At the ML-r²SCAN level, Sr16Mg5Ta3Pd12 (space group P2/m) shows a reflectivity (550 nm) of 54.1 %.
According to ML-r²SCAN+rVV10, Ag6NbVS8 (space group P-4m2) (at 300 K) has a thermal diffusivity of the lattice of 1.01 mm²/s.
According to ML-r²SCAN, Y3Ni2PdGa3 (space group P-62m) has a real permittivity ε′ at 633 nm of 3.1.
At the ML-r²SCAN level, CuCd2(PO4)2 (space group P-1) (at 300 K) shows a median τ of heat-carrying phonons of 11.9 ps.